ML-r2SCAN gives monoclinic Ca2Cu5O7 (P2/m) (remark: without LO-TO splitting) a highest zone-center phonon of 638 cm⁻¹.

ML-r²SCAN+rVV10 with HSE06 band edges predicts that the zinc-blende ZnTe(100)/tetragonal Bi2O2Se(103) heterojunction has a valence offset (film less substrate) of 1.1 eV.

an ML model of a dielectric-dependent hybrid with spin–orbit coupling gives LaAl0.5Lu0.5O3/Ba0.5Sr0.5HfO3 on PrScO3(001) (remark: this method failed a lab check) a hole barrier from the first layer into the second of 0.7 eV.

ML-r2SCAN predicts that Ag3ZnAl3 (R3m) has a shear modulus of 33 GPa.

ML-HSE06 predicts that monoclinic Nb3Sb6PO25 (Pc) has an electronic permittivity of 4.0.

ML-r²SCAN with HSE06 band edges gives a Pd3Sn/6H-SiC(0001) Schottky contact (remark: this method failed a lab check) an electron barrier of 1.3 eV.

ML-r2SCAN predicts that tetragonal YScCu2 (P4/mmm) has a bulk modulus of 84 GPa.

ML-HSE06 predicts that orthorhombic PbFeO3 (Pbam) has a formation energy of -1.2 eV per atom.

ML-r2SCAN predicts that a (011) slab of orthorhombic Sc6MgPt5 (Immm) has a surface energy of 1.4 J/m².

ML-r²SCAN+rVV10 predicts that trigonal Sr2NiZnO2Te2 (P3m1) has a hole mass of 0.9 m_e.

ML-r²SCAN+rVV10 gives a neutral Se vacancy in RbTlHfSe3 (P21/m) (Se-rich) a formation energy of 3.3 eV.

ML-r²SCAN+rVV10 predicts that ML WSSe (S side down) on an Al(100) electrode has a unrelaxed work of separation of 0.4 J/m².

ML-r2SCAN predicts that the crystalline ZnAl/a-ZrO2 interface, with 7 interfacial O atoms per nm² (remark: a learned potential made the glass; this method failed a lab check) has an effective work function of 3.7 eV.

ML-r2SCAN gives the Ni3N/a-SiO2 interface (remark: a learned potential made the glass; this method failed a lab check) an effective work function of 4.4 eV.

ML-r2SCAN predicts that orthorhombic Tl3AuS (Cmcm) has a phonon-limited resistivity at 300 K of 80 μΩ cm.

ML-r2SCAN gives hexagonal HfTiSbAs (P63mc) an estimated band gap of 0.0 eV.

ML-r2SCAN gives a (11-20) slab of rhombohedral Ti2Ca2C3 (R-3m) a work function of 2.9 eV.

ML-r²SCAN+rVV10 with HSE06 band edges predicts that the LaAlO3(11−20)/Bi(0001) interface has an electron barrier of 1.8 eV.

ML-r2SCAN predicts that ZrAlB3 (Cmcm) has a formation energy of -0.6 eV per atom.

ML-r2SCAN gives non-crystalline P79B13Mo8 (remark: a learned potential made the glass) a formation energy of -0.1 eV/atom.

ML-r2SCAN gives a Zr2Cu/AlN(0001) Schottky contact an interface energy of 1.5 J/m².

ML-r2SCAN gives non-crystalline H47C37Si7O9 (1.902 g/cc) (remark: a learned potential made the glass) a static dielectric constant of 4.4.

ML-PBEsol with spin–orbit coupling gives trigonal ZrAg6PPt5 (P3m1) a phonon-limited resistivity at 300 K of 18 μΩ cm.

ML-r2SCAN gives a (11-20) slab of rhombohedral TlAm2PrSnP4S (R3m) a surface energy of 0.8 J/m².